Output of a DFT surrogate (not simulated directly):

Li<sub>4</sub>Sn<sub>3</sub>As<sub>4</sub>Se<sub>14</sub> (space group No. 12)
functional: ML-DFT-r2SCAN
hole density-of-states effective mass: 1.74 mₑ

lanthanum diantimonide (LaSb<sub>2</sub>) (space group No. 9)
functional: ML-DFT-r2SCAN
hole density-of-states effective mass: 1.60 mₑ

Li6La3Y3Ti2Po16 (space group Pnna)
functional: ML-DFT-r2SCAN
hole density-of-states effective mass: 0.91 mₑ

C<sub>6</sub>H<sub>14</sub>FNO<sub>3</sub>Ge (space group No. 2)
functional: ML-r²SCAN+rVV10
hole density-of-states effective mass: 11.7 mₑ

SrCd3F8 (space group R-3m)
functional: ML-r²SCAN+rVV10
hole density-of-states effective mass: 11.5 mₑ

Ag2AlO(BO3) (space group P-3)
functional: ML-DFT-r2SCAN
hole density-of-states effective mass: 14.4 mₑ

(CO<sub>2</sub>)(SO<sub>2</sub>F<sub>2</sub>) (space group No. 35)
functional: ML-r²SCAN+rVV10
hole density-of-states effective mass: 12.9 mₑ

BaIn<sub>4</sub>Te<sub>7</sub> (space group No. 7)
functional: ML-r²SCAN+rVV10
hole density-of-states effective mass: 1.49 mₑ

RbCa<sub>2</sub>IO<sub>6</sub> (space group No. 58)
functional: ML-DFT-r2SCAN
hole density-of-states effective mass: 8.4 mₑ

Cs<sub>3</sub>InTe<sub>3</sub> (space group No. 12)
functional: ML-r²SCAN+rVV10
hole density-of-states effective mass: 3.59 mₑ

GdTlI<sub>6</sub> (space group No. 5)
functional: ML-r²SCAN+rVV10
hole density-of-states effective mass: 1.77 mₑ

K<sub>2</sub>PtSe<sub>2</sub> (space group No. 71)
functional: ML-r²SCAN+rVV10
hole density-of-states effective mass: 3.48 mₑ

Al<sub>6</sub>H<sub>5</sub>ClN<sub>2</sub> (space group No. 14)
functional: ML-r²SCAN+rVV10
hole density-of-states effective mass: 4.2 mₑ

ordered Sr<sub>0.5</sub>Ca<sub>0.5</sub>HfO<sub>3</sub> (space group No. 26)
functional: ML-DFT-r2SCAN
hole density-of-states effective mass: 6.2 mₑ

barium aluminum sulfide (BaAl<sub>2</sub>S<sub>4</sub>) (space group No. 87)
functional: ML-r²SCAN+rVV10
hole density-of-states effective mass: 2.97 mₑ

Co<sub>3</sub>Cr(AsO<sub>4</sub>)<sub>4</sub> (space group No. 6)
functional: ML-r²SCAN+U
hole density-of-states effective mass: 7.2 mₑ

MnCoS<sub>2</sub>O<sub>7</sub> (space group No. 14)
functional: ML-r²SCAN+U
hole density-of-states effective mass: 11.9 mₑ

Sr<sub>3</sub>Cu<sub>2</sub>O<sub>8</sub> (space group No. 166)
functional: ML-r²SCAN+U
hole density-of-states effective mass: 5.7 mₑ

RbNa<sub>2</sub>P (space group No. 59)
functional: ML-r²SCAN+rVV10
hole density-of-states effective mass: 2.56 mₑ

RbZrTeBr (space group No. 160)
functional: ML-r²SCAN+rVV10
hole density-of-states effective mass: 1.94 mₑ

CdNb(YF<sub>4</sub>)F<sub>6</sub> (space group No. 14)
functional: ML-DFT-r2SCAN
hole density-of-states effective mass: 15.8 mₑ

FrNa2Sb (space group Pmmn)
functional: ML-r²SCAN+rVV10
hole density-of-states effective mass: 1.85 mₑ

ordered Cs<sub>4.5</sub>Li<sub>1.5</sub>PoGeBr<sub>6</sub>O<sub>22</sub> (space group No. 2)
functional: ML-DFT-r2SCAN
hole density-of-states effective mass: 13.3 mₑ

HC(NH2)2SnI3 (space group Amm2)
functional: ML-DFT-r2SCAN
hole density-of-states effective mass: 0.292 mₑ